Estimated by a model fitted to DFT

Calculations on a defect pair of carbon incorporated on the nitrogen sublattice and hafnium incorporated on the gallium sublattice in hexagonal GaN with ML-HSE06 hybrid DFT (remark: shallow levels aren't counted) yield a trap depth Ec − Et (+/0) of 2.88 eV. With surrogate HSE06 hybrid DFT, we obtain for a defect pair of molybdenum incorporated on the gallium sublattice and nitrogen incorporated on the oxygen sublattice in beta-Ga2O3 an Eb (positive = bound) for Mo_Ga[0] + N_O[-] -> (Mo_Ga-N_O)[-] of 0.08 eV. With ML-predicted r2SCAN meta-GGA, we obtain for migration of the calcium interstitial in 3C-SiC (F-43m) (charge state +2) a migration barrier of 2.25 eV. Calculations on a defect pair of oxygen incorporated on the nitrogen sublattice and strontium incorporated on the boron sublattice in BN (F-43m) with ML-HSE06 hybrid DFT (remark: shallow levels aren't counted) yield a trap level Et − Ev (+/0) of 0.89 eV. Calculations on a defect pair of substitutional nitrogen and the sodium interstitial in diamond cubic Si (Fd-3m) with ML-estimated HSE06 hybrid DFT yield an Eb (positive = bound) for N_Si[0] + Na_i[+] -> (N_Si-Na_i)[+] of 0.31 eV. Calculations on a defect pair of the chromium interstitial and the oxygen interstitial in C (Fd-3m) with surrogate HSE06 hybrid DFT yield an Eb (positive = bound) for Cr_i[0] + O_i[0] -> (Cr_i-O_i)[0] of 3.5 eV. Calculations on F on O's site next to interstitial Co in rutile TiO2 (P42/mnm) with estimated HSE06 hybrid DFT (remark: shallow levels aren't counted) yield a trap level Et − Ev (2+/0) of 3.05 eV. With surrogate HSE06 hybrid DFT, we obtain for P on Ga's site next to interstitial Cr in InGaZnO4 (P2/m) (an ordered alloy) (remark: shallow levels aren't counted) a trap level Et − Ev (2+/0) of 2.74 eV. Calculations on Re migration by the interstitial mechanism in Y3Al5O12 (Ia-3d) (garnet, charge +2) with ML-predicted r2SCAN meta-GGA yield a migration barrier of 1.24 eV. With ML-r2SCAN meta-GGA, we obtain for Sb migration by the interstitial mechanism in Si3N4 (P63/m) (β-phase, charge +3) a migration barrier of 0.35 eV. Calculations on a defect pair of lithium incorporated on the hafnium sublattice and titanium incorporated on the hafnium sublattice in hafnium oxide (HfO2) (Pca21) with estimated HSE06 hybrid DFT (remark: shallow levels aren't counted) yield a trap level Et − Ev (4-/5-) of 5.74 eV. Calculations on a defect pair of silver incorporated on the zinc sublattice and boron incorporated on the zinc sublattice in zinc blende ZnSe (F-43m) with estimated HSE06 hybrid DFT yield an Eb (positive = bound) for EF = Ev + Eg/2 of 0.6 eV. With ML-HSE06 hybrid DFT, we obtain for P on Si's site next to Ti on Zr's site in ZrSiO4 (I41/amd) an Eb (positive = bound) for P_Si[-] + Ti_Zr[2-] -> (P_Si-Ti_Zr)[3-] of -0.03 eV. Calculations on a defect pair of antimony incorporated on the silicon sublattice and yttrium incorporated on the hafnium sublattice in hafnon (HfSiO4) with ML-HSE06 hybrid DFT yield an Eb (positive = bound) for Sb_Si[-] + Y_Hf[-] -> (Sb_Si-Y_Hf)[2-] of -0.14 eV. With surrogate HSE06 hybrid DFT, we obtain for a defect pair of phosphorus incorporated on the aluminum sublattice and the cobalt interstitial in corundum (Al2O3) (remark: shallow levels aren't counted) a trap level Et − Ev (-/3-) of 6.86 eV. Calculations on a defect pair of the carbon interstitial and the copper interstitial in rutile SnO2 with surrogate HSE06 hybrid DFT yield an Eb (positive = bound) for C_i[4+] + Cu_i[+] -> (C_i-Cu_i)[5+] of -0.97 eV. Calculations on a defect pair of lutetium incorporated on the lanthanum sublattice and nitrogen incorporated on the oxygen sublattice in rhombohedral perovskite LaAlO3 with ML-estimated HSE06 hybrid DFT (remark: shallow levels aren't counted) yield a trap level Et − Ev (0/-) of 1.95 eV. With ML-HSE06 hybrid DFT, we obtain for In on Ge's site next to Zn on Ge's site in diamond-cubic Ge (Fd-3m) an Eb (positive = bound) for n-type limit, EF = Ec of -0.88 eV. With ML-r2SCAN meta-GGA, we obtain for I migration by the vacancy mechanism in In2O3 (Ia-3) (bixbyite, on O's site, paired with a vacancy of O, charge +1) a migration barrier of 3.08 eV. With surrogate HSE06 hybrid DFT, we obtain for a defect pair of germanium incorporated on the tungsten sublattice and the oxygen interstitial in tungstenite (WS2) (P63/mmc) an Eb (positive = bound) for Ge_W[0] + O_i[0] -> (Ge_W-O_i)[0] of 0.3 eV. With surrogate HSE06 hybrid DFT, we obtain for a defect pair of iodine incorporated on the oxygen sublattice and phosphorus incorporated on the oxygen sublattice in m-ZrO2 an Eb (positive = bound) for EF = Ev + Eg/2 of 0.69 eV. With estimated HSE06 hybrid DFT, we obtain for a defect pair of chlorine incorporated on the phosphorus sublattice and oxygen incorporated on the phosphorus sublattice in zinc blende GaP an Eb (positive = bound) for Cl_P[+] + O_P[-] -> (Cl_P-O_P)[0] of 1.05 eV. With ML-HSE06 hybrid DFT, we obtain for C on O's site next to Te on O's site in HfZrO4 (Pc) (an ordered alloy) an Eb (positive = bound) for C_O[4+] + Te_O[0] -> (C_O-Te_O)[4+] of 1.11 eV. Calculations on a defect pair of nickel incorporated on the germanium sublattice and yttrium incorporated on the germanium sublattice in α-quartz GeO2 with ML-HSE06 hybrid DFT (remark: shallow levels aren't counted) yield a trap level Et − Ev (-/2-) of 3.5 eV.